Surrogate-model predictions

{"formula": "α-quartz SiO2", "case": "Fe atom at an interstitial site beside a Mg_Si substitution", "xc": "surrogate HSE06", "charge-neutral pair binding energy [eV]": 5.4}